- film of hexagonal Mo$_{2}$GaC(0001) on cubic GaSb(110): ML-r²SCAN+rVV10 (remark: this method failed a lab check) ideal work of separation 2.88 J m⁻²
- GdLu$_{2}$Sb (#225), (110) face: ML-r²SCAN+rVV10 work function φ 3.39 eV
- BiNiMn$_{3}$O$_{9}$ (#25): ML-GW (G₀W₀@HSE06) predicted band gap 1.68 eV
- BaAu₂ZnSn (P4/nmm): ML-r2SCAN free-carrier plasma frequency 4.22 eV
- C$_{24}$H$_{16}$N$_{2}$ (#8), (110) face: ML-r2SCAN specific surface energy 0.04 J m⁻²
- Hf$_{3}$YC$_{4}$ (#194), (0001) face: ML-r2SCAN work function φ 2.94 eV
- RbLi3Sb2 (C2/m), (20-1) surface: ML-r2SCAN work function φ 2.56 eV
- MnCrSi$_{4}$ (#3), neutral manganese vacancy (V$_\text{Mn}$), at the Mn-rich extreme: ML-r2SCAN E$_{form}$ 2.37 eV
- VSb2 on AlSb(110): ML-r²SCAN with HSE06 band edges (remark: this method failed a lab check) φ$_{Bn}$ 1.04 eV
- PdYGa (Cmcm), (130) surface: ML-r²SCAN+rVV10 work function φ 3.68 eV
- Si0.8125Ge0.1875/Si0.375Ge0.625 on Si(001): ML-HSE06 + SOC (remark: this method failed a lab check) valence-band edge of Si$_{0.8125}$Ge$_{0.1875}$ above that of Si$_{0.375}$Ge$_{0.625}$ -0.46 eV
- Tm$_{8}$In$_{9}$Cu$_{18}$GdO$_{36}$ (#164): ML-r²SCANh E$_{form}$ -1.99 eV atom⁻¹